Cd₂K₃TaO₆ (C2/m), 300 K by ML-DFT (r2SCAN) => isotopically pure lattice thermal conductivity 3.3 W/m·K